# ML estimates

Formula  Space group  Functional  Electronic part of the relative permittivity (ε_el)
NaGaSe2 (sodium gallium selenide)  P-4m2, tetragonal  ML-HSE06  5.25
α-KAl(NH2)4  -  ML-r²SCAN  2.50